Surrogate-model predictions for materials that may not exist (not first-principles results)

ML-DD-RSH-CAM run on monoclinic arsenic(III) telluride (C2/m), Sn incorporated on the As sublattice (remark: further charges may be stable) finished: (+1/0) level relative to the valence band maximum = 0.42 eV
ML-r²SCAN+rVV10 with HSE06 band edges run on RuY₂ (001) [Fddd] contacted by Ag (110) (remark: this method failed a lab check) finished: n-type Schottky barrier = 0.67 eV
ML-DFT-r2SCAN run on tetragonal Li₄NpO₅(310) slab (I4/m) finished: surface energy = 0.70 J/m2
ML-r²SCAN+U run on triclinic CdGa₃Co₃O₁₀ (P1̄), T = 300 K finished: isotopically pure lattice thermal conductivity = 13.3 W/(m·K)